Calculated results with some random noise added

Task: estimate the approximate r2SCAN result for Zn_int in the +2 charge state in ZrO2 in P21/c (monoclinic).
Answer: kinetic barrier to long-range diffusion (within the (1 0 0) plane) 2.09 eV

Task: estimate the approximate HSE06 result for the nearest-neighbour pair of Y on the Al sublattice and N at an interstitial site in wurtzite AlN.
Answer: E_B (neutral) 0.32 eV

Q: What does approximate HSE06 give for the S_O substitutional defect with a vacancy left by a missing O atom as its nearest neighbour in monoclinic HfO2 (remark: a level of S_O–v_O may be missing)?
A: The energy of the +2/+1 transition above the valence band top is 4.45 eV.

Q: What does approximate HSE06 give for the nearest-neighbour configuration of the H_i defect and Si on the Ga sublattice in zinc-blende GaP?
A: The transition level below conduction band (+2/0) is 2.01 eV.

Q: What does approximate HSE06 give for C substituting for O with interstitial H as its nearest neighbour in cubic In2O3 (remark: the host may rearrange around C_O–H_i(+5); C_O–H_i(+5) may not be converged; the host may rearrange around C_O(+4))?
A: The binding energy (attraction positive) for C_O(+4) + H_i(+1) → C_O–H_i(+5) is -1.49 eV.

Q: What does approximate HSE06 give for Al on Ga's site next to interstitial Ga in β-Ga2O3?
A: The Fermi-level-dependent binding energy at the conduction band's bottom is -0.49 eV.

Task: estimate the approximate HSE06 result for the Mg_Al-Mg_Al pair in theta-Al2O3.
Answer: thermodynamic charge transition level (0/-1) from the valence band 1.23 eV

Task: estimate the approximate HSE06 result for an interstitial Ni atom and one Ga atom in place of a host Si atom side by side in silicon.
Answer: binding energy, neutral complex from neutral partners 0.44 eV

Q: What does approximate HSE06 give for the P_Si substitutional defect directly beside a single Mg atom replacing Si in 4H-SiC?
A: The complex binding energy for total charge -1 is 1.1 eV.

Q: What does approximate HSE06 give for the 1NN complex of the Zn-on-Ga substitution with the Sb monovacancy in zinc-blende GaSb (remark: v_Sb can rearrange into a lower defect)?
A: The stabilization energy of the pair in Zn_Ga(-1) + v_Sb(+1) → Zn_Ga–v_Sb(0) is 0.56 eV.

Q: What does approximate HSE06 give for interstitial Cu directly beside the S_O substitutional defect in α-quartz SiO2 in P3221?
A: The defect-pair binding energy for S_O(0) + Cu_i(+1) → S_O–Cu_i(+1) is 0.79 eV.

Task: estimate the approximate r2SCAN result for La_Ge + V_Ge complex carrying total charge -5 in rutile GeO2.
Answer: long-range migration barrier (along [0 0 1]) 2.49 eV

Task: estimate the approximate HSE06 result for N in place of one O atom in HfZrO4 in Pc (an ordered alloy).
Answer: ε(+3/+2) referenced to the valence band edge 1.61 eV

Q: What does approximate HSE06 give for the Si_As-H_i pair in zinc-blende BAs?
A: The location of ε(0/-2) above the valence band edge is 1.71 eV.

Q: What does approximate HSE06 give for the 1NN complex of a single N vacancy with C at a site normally held by Ga in wurtzite GaN (remark: C_Ga–v_N can rearrange into a lower defect)?
A: The ε(+4/+2) referenced to the valence band edge is 0.35 eV.

Q: What does approximate r2SCAN give for Ge hopping via vacancies in TiSi2 in Fddd (C54, on Ti's site, paired with a vacancy of Ti)?
A: The migration barrier (along [1 0 -1]) is 2.98 eV.

Task: estimate the approximate r2SCAN result for Ca substituting Mg and migrating via a Mg vacancy in charge state -2 in MgO (rock-salt).
Answer: diffusion barrier (in all three dimensions) 2.44 eV

Task: estimate the approximate HSE06 result for a nearest-neighbor pair of Li at a Zn site and F on the O site in zincite (ZnO) (remark: a level of Li_Zn(0) may be missing; Li_Zn probably holds its hole too weakly here).
Answer: charge-neutral pair binding energy 3.56 eV

Task: estimate the approximate HSE06 result for substitutional Al on the Si site as a nearest neighbour of a single Hf atom replacing Si in β-Si3N4 (remark: some electrons of Al_Si–Hf_Si(-2) may be the host's own; some electrons of Al_Si–Hf_Si(-3) may be the host's own).
Answer: -2/-3 level below the conduction band minimum 0.74 eV

Q: What does approximate HSE06 give for a vacancy on the In site beside Zn on the In site in cubic InP in F-43m (remark: Zn_In–v_In can rearrange into a lower defect; v_In can rearrange into a lower defect)?
A: The binding energy associated with Zn_In(-1) + v_In(-2) → Zn_In–v_In(-3) is -0.6 eV.

Q: What does approximate HSE06 give for a complex of Si substituting for As and a Zn atom occupying a Ga site in zinc-blende GaAs?
A: The fixed-charge binding energy (q = 0) is 0.05 eV.

Task: estimate the approximate r2SCAN result for Au interstitial, q = +1 in rhombohedral LiTaO3 (remark: The r2SCAN search in 80 sites also met a path whose top is at only about 1.3 eV).
Answer: diffusion barrier (within the (0 0 1) plane) 1.43 eV

Q: What does approximate HSE06 give for a complex of silicon at a hafnium site and a hafnium vacancy in hafnon, HfSiO4 (remark: the host may rearrange around Si_Hf–v_Hf(+3); the host may rearrange around v_Hf(+2))?
A: The fixed-charge binding energy (q = +3) is 1.41 eV.

Q: What does approximate r2SCAN give for Si_i^0 in C (diamond-cubic, unpaired electrons: 2) (remark: If the spin changes on the way, to 0 unpaired electrons, the barrier in r2SCAN could be as low as 4.75 eV; If the spin changes on the way, to 0 unpaired electrons, the barrier in HSE06 could be as low as 4.83 eV, or lower if opposite spins part)?
A: The migration barrier (in all three dimensions) is 6.31 eV.